# Values estimated by a neural network for possibly hypothetical materials (not first-principles results)

With ML-r2SCAN and r2SCAN+rVV10, we obtain for trigonal Li₂YBiTe in No. 164 a high-frequency relative permittivity of 9.6.